ML-r2SCAN gives Pa6Cu5Ir (Cmmm) a spin polarisation at the Fermi level of 24 %. ML-r2SCAN predicts that cubic Rh2STi3 (F-43m, No. 216) has a real relative permittivity (n² − k²) at 633 nm of 4.3. ML-r2SCAN gives layered perovskite LaLiO4Ti a vibrational zero-point energy of 65.2 meV per atom. ML-r2SCAN+rVV10 predicts that Nb4SiSe8 (I-42d) has a Fermi-level density of states of 0.511 per eV per atom. ML-r2SCAN predicts that Lu3Rh5 (Cmcm) has an Im ε_inter at ħω = 3 eV of 14.9. ML-r2SCAN gives orthorhombic Ba2Ca3Mg6Sr3Y2 (Immm, No. 71) a ρλ of 34.4 ×10⁻¹⁶ Ω m². ML-r2SCAN predicts that triclinic Al7O24VY8 (P-1, No. 2) has a mean energy of the longitudinal polar phonons of 74.5 meV. ML-r2SCAN predicts that SrLa8BeCu3Ag2 (P1) has a solar absorptance at zero transmittance of 37.0 %. ML-r2SCAN predicts that tetragonal Cu5MgNi2Rh2 (P4/mmm, No. 123) has a R(633 nm) of 62.9 %. ML-r2SCAN+rVV10 shifted to the HSE06 gap predicts that monoclinic Ge2Li3Na3S9Si (C2/m, No. 12) has a static refractive index n(0) of 2.09. ML-r2SCAN gives monoclinic Fe2Ni2Pt4Re (Cm, No. 8) an Im ε_inter at ħω = 0.5 eV of 84. ML-r2SCAN predicts that trigonal Al5Pd4Y2 (P3m1, No. 156) has a min. plasma freq. of 2.72 eV. ML-r2SCAN with HSE06 band edges gives C replacing P in cubic Ag3Ge3P6Sn2 (I-43m, No. 217) (at the defect's most favorable μ limit) (remark: further charges may be stable) an energy of formation for net charge 0 with the electron chemical potential at the VBM of 2.18 eV. ML-r2SCAN predicts that rhombohedral ordered ThSe0.8Te0.2 (R-3m, No. 166) has a R(550 nm) of 51.3 %. ML-r2SCAN+rVV10 predicts that triclinic C10H9Ge3O3 (P-1, No. 2) has an energy difference between the first and second conduction bands of 0.20 eV. ML-r2SCAN + SOC gives monoclinic Cl3GaNa (P21/c, No. 14) an α (VB spin splitting) of 0.0000 eV Å.